Machine-learning estimates, not calculations

Crystal  Method  Remark  Separation work [J/m^2]
W(110) (Im-3m) deposited on PbTe(110) (Fm-3m)  ML-estimated r2SCAN+rVV10  this method failed a lab check: work of separation  1.92